Estimates, from a fitted model

# ML-estimated band gap E_g [eV]; ML-estimated volume per atom [Å³]; ML-estimated Debye temperature θ_D [kelvin]
Ca2H3I is 3.2, 17.5, 334
La3AsS5I2 is 2.6, 28, 216
KRb3Ge4I3Cl9 is 3.1, 33, 145
BeSnP2 is 1.6, 19.7, 441
Ni0.98V0.02O is 3.7, 9.1, 593
InTa(PbO3)2 is 3.0, 13.9, 312
monoclinic ordered CuTe0.5S1.5 (P21/c) is 1.3, 19.9, 264
trigonal Se0.94O0.06 (P3221) is 1.9, 27, 151
Sm2Mg2GeSO6 is 4.3, 14.2, 447
NaErP2S6 is 2.7, 22, 243
SrAgB3Se6 is 2.2, 23, 194
In0.87Ga0.13As is 0.49, 27, 250
InP0.8Sb0.2 is 0.9, 27, 269
monoclinic CsFe3O5 (C2/m) is 2.0, 14.5, 373
LiCo0.95Sn0.05O2 (R-3m) is 1.9, 8.2, 621
orthorhombic Rb2ZnS2 (Pbam) is 4.0, 29, 202
In2La(PO4)3 is 4.8, 12.8, 449
Ba3Ag2Ge2Se8 is 1.9, 28, 194
Y2Ge2Se5 is 1.2, 25, 233
K6Ta1.7Nb2.3S25 is 2.0, 25, 211
Ba2Li3Zn4Sb5 is 0.48, 25, 247
K0.96Na0.04BiS2 is 1.3, 27, 222
Mg3Sb1.74Bi0.26 (P-3m1) is 0.52, 26, 218
GaO3Sc is 4.9, 11.0, 614
BFe2O6Pr is 2.2, 10.9, 489
NdEuCu0.2Na0.8S3 is 1.7, 24, 263
SnO0.5S0.5 is 1.1, 21, 244
MnTeOsSe2 is 0.60, 21, 202
La2SeO6 is 4.6, 14.4, 373
ScAgAs2O7 is 3.8, 13.5, 376
Mn3P8Pb4Br3O30 is 2.1, 14.1, 325
Pb4Sb3S8Cl is 1.5, 25, 188